Properties predicted by machine learning (not first-principles results):

When Ru₂Hg₂₈CoMg in R3̄c is calculated with ML-r²SCAN, the cohesive energy Ec is 1.67 eV atom⁻¹. We ran ML-r²SCAN on AgIn8(PF6)7F6 in P1 and found that its cohesive energy Ec is 3.98 eV atom⁻¹. We ran ML-r²SCAN on Al₆ZnPd₅ in Cmmm and found that its cohesive energy Ec is 4.35 eV atom⁻¹. We ran ML-r²SCAN on V4SnC2P in P-6m2 and found that its cohesive energy Ec is 5.65 eV atom⁻¹. We ran ML-r²SCAN on Zn₆AuNb in Amm2 and found that its cohesive energy Ec is 2.45 eV atom⁻¹. We ran ML-r²SCAN on GaV₃N in Cmmm and found that its cohesive energy Ec is 5.07 eV atom⁻¹. When Hg₂SrP₂ in Pnma is calculated with ML-r²SCAN, the cohesive energy Ec is 2.42 eV atom⁻¹. When VCl₃F₂ in I4̄ is calculated with ML-r2SCAN+rVV10, the cohesive energy Ec is 3.74 eV atom⁻¹. When Zr₄Sc₄C₇ in P2/m is calculated with ML-r²SCAN, the cohesive energy Ec is 6.93 eV atom⁻¹. When Al₄Cu₄AgB₂Ru₂ in I4mm is calculated with ML-r²SCAN, the cohesive energy Ec is 4.72 eV atom⁻¹. When Th₂TlK₃O₆ in C2/m is calculated with ML-r2SCAN+rVV10, the cohesive energy Ec is 5.57 eV atom⁻¹. When NiPt₇ in Fm3̄m is calculated with ML-r²SCAN, the cohesive energy Ec is 5.58 eV atom⁻¹. We ran ML-r²SCAN on PdLi₂F₆ in P321 and found that its cohesive energy Ec is 3.68 eV atom⁻¹. We ran ML-r²SCAN on In₄Rh₂Ti₅ in Pbam and found that its cohesive energy Ec is 4.48 eV atom⁻¹. When SrMg4Si3 in P4/mmm is calculated with ML-r²SCAN, the cohesive energy Ec is 3.17 eV atom⁻¹. When ZnScF4 in P1 is calculated with ML-r²SCAN, the cohesive energy Ec is 4.85 eV atom⁻¹. We ran ML-r²SCAN on Ti₅CO₂Br₂ in C2/m and found that its cohesive energy Ec is 5.55 eV atom⁻¹. We ran ML-r2SCAN+rVV10 on Rb₅P₂Br₂ in Cmce and found that its cohesive energy Ec is 2.72 eV atom⁻¹. When PdBi₂K₈S₁₀ in C2/m is calculated with ML-r²SCAN, the cohesive energy Ec is 3.09 eV atom⁻¹. We ran ML-r2SCAN+rVV10 on ZrCd₃S₅ in C222₁ and found that its cohesive energy Ec is 3.86 eV atom⁻¹. We ran ML-r²SCAN on Ir₃Cu₄Zn₂₃Sr₅ in Fmm2 and found that its cohesive energy Ec is 2.52 eV atom⁻¹. When Tl₃Cs₂F₅ in C2/m is calculated with ML-r²SCAN, the cohesive energy Ec is 3.42 eV atom⁻¹. We ran ML-r²SCAN on PdRhLa₂ in P4/mmm and found that its cohesive energy Ec is 5.13 eV atom⁻¹. When ordered MnTe₁.₅Se₀.₅ in Pm is calculated with ML-r2SCAN+rVV10, the cohesive energy Ec is 3.34 eV atom⁻¹.